# Approximate values from a learned model for real and hypothetical materials (not calculations)

Task: estimate the ML-DD-r²SCANH with spin-orbit coupling result for CdSb2O2F4 [No. 129].
Answer: estimated band gap 5.3 eV